Approximate values: calculated results with some random noise added.

The value we adopt for the approximate r2SCAN+rVV10 with HSE06 band edges hole barrier of a hexagonal Ho(10-10)/1:2 ordered perovskite Ba₃MgNb₂O₉(01-11) stack (remark: this method failed a lab check: a barrier's change between two metals on one substrate; 4f levels left out) is about 3.75 eV.
Question: For the InₓAl₁₋ₓP (x = 0.125)/InₓAl₁₋ₓP (x = 0.75) interface, strained to GaAs (001), what is the electron barrier from the first layer into the second in approximate HSE06 + spin-orbit coupling? Answer: about 0.20 eV.
Applied to tetragonal SrS₂(112) on top of SiO₂(100) [P4₁2₁2], approximate r2SCAN+rVV10 with HSE06 band edges gives the conduction offset (film less substrate) as about -1.08 eV.
Approximate r2SCAN+rVV10 with HSE06 band edges | Pm-3m TaIr3(110) on Pm-3m KMgH3(110) (remark: this method failed a lab check: a barrier's change between two metals on one substrate) | hole barrier | 1.86 eV
For a H interstitial adjacent to a H interstitial in indium gallium zinc oxide (#10, chemically ordered alloy) (remark: at or just beyond a band edge in HSE06), the transition level above valence band (+2/0) at the approximate PBE0 level of theory is about 3.0 eV.
Result for R-3 MgTiO3(0001) on P63mc CdSe(0001)A, approximate r2SCAN+rVV10 with HSE06 band edges level, valence offset (film less substrate): about -3.0 eV.
Density functional theory with approximate DFT (r2SCAN) puts the transition level above valence band (+4/+2) for a missing O atom adjacent to a missing O atom in cubic indium sesquioxide at 0.40 eV.
Estimated hole barrier for the ScRh₃/GaAs(001) contact (remark: this method failed its lab check) (approximate r2SCAN with HSE06 band edges): 0.58 eV.
Next is Mg on Ga's site in β-Ga2O3 (C2/m), where approximate PBE0 puts the transition level above valence band (0/-1) at 1.1 eV.
We report the approximate HSE06 + spin-orbit coupling electron barrier from the first layer into the second for the HgₓMg₁₋ₓTe (x = 0.5)/CdₓMg₁₋ₓTe (x = 0.8125) interface, strained to CdTe (001) as 0.5 eV.
System: Al migration by the vacancy mechanism in ZnTe (F-43m, zinc-blende, on Zn's site, paired with a vacancy of Zn, charge -1); functional: approximate DFT (r2SCAN); top of the highest hop in which the guest moves: 1.33 eV.
Going by approximate hybrid DFT (HSE06), the binding energy (positive if they attract) (between neutral defects) for Mo on the In site adjacent to a H interstitial in c-indium sesquioxide should be about -0.4 eV.
Question: For an In2Se3-tet/GeSe van der Waals heterostructure, what is the electron barrier from the lower sheet into the upper in approximate r2SCAN+rVV10 with HSE06 band edges? Answer: -0.67 eV.
We report the approximate hybrid DFT (HSE06) metastable transition level above valence band (-1/-2) for Si on the Hf site adjacent to a N interstitial in monoclinic hafnium dioxide as 4.4 eV.
Using approximate hybrid DFT (HSE06), we find that the binding energy (positive if they attract) (between neutral defects) for B on Si's site next to Sb on Si's site in zinc-blende SiGe (F-43m, an ordered alloy) (remark: B_Si(-1) can rearrange into a lower defect) is 1.6 eV.
